Q: What does ML-r²SCAN+rVV10 give for Ni₃Ge₂O₉H₄ (P31m)?
A: The effective hole mass for density of states calculations is 6.2 m₀.

Task: estimate the ML-r²SCAN+rVV10 result for AgBCl₄ (P-42c).
Answer: effective hole mass for density of states calculations 5.9 m₀